ML estimates for real and hypothetical materials (not first-principles results)

Crystal  Symmetry  Method  (e31,f²/ε)_max [GPa]
orthorhombic Tl2Se3  #36  ML-r2SCAN+rVV10 and r2SCAN  1.41
Ca2Mg4Al3P3N12  I-4  ML-r²SCAN  12.46
tetragonal Y2W3O12  #113  ML-r²SCAN  0.37
Ag2In2SeS3  C2  ML-r²SCAN  2.09